Please note that all values here are machine-learned estimates of the indicated method's results, not actual calculations or measurements. Some random noise has been added.

Estimated binding energy of the complex (> 0 is attractive) for neutral pair from neutral constituents for a complex of a Hf dopant on a Si site and a Li dopant on a Ge site (HfSi–LiGe) in zinc-blende SiGe (#216, an ordered alloy) (ML-estimated HSE06 hybrid DFT): 3.0 eV.
We report the ML-estimated HSE06 hybrid DFT Eb (positive if bound) for neutral defects for a complex of Co at an interstitial site and Mo at an interstitial site (Coᵢ–Moᵢ) in Ge (germanium) as 0.9 eV.
Question: For the Ta_Ge–Al_Ge pair in zinc-blende SiGe (ordered arrangement of the alloy atoms), what is the E_bind for neutral defects (isolated defects minus complex) in ML-estimated HSE06 hybrid DFT? Answer: about 0.94 eV.
ML-estimated HSE06 hybrid DFT predicts the attachment energy (one extra neutral interstitial joining a neutral cluster, positive if bound) for the defect in silicon-I made by adding interstitial Ta to the vacancy-centred Sb3V cluster to be 1.7 eV.
For a vacancy whose nearest neighbours include one Te and two In in diamond cubic Si, the ML-estimated HSE06 hybrid DFT vacancy-dopant cluster binding energy (amount by which the neutral cluster lies below all its isolated neutral parts) is 6.3 eV.
The table lists the ML-estimated HSE06 hybrid DFT interstitial trapping energy (energy before capture minus energy after, neutral charge states throughout) for H at an interstitial site trapped by the MgV complex in diamond cubic Si (Fd-3m) as 2.32 eV.
Property: binding energy (positive if they attract) (between neutral defects); system: the hydrogen–sodium complex (H_i–Na_Si) in zinc-blende Si0.5Ge0.5 (an ordered alloy); ML-estimated HSE06 hybrid DFT value: about 2.1 eV.
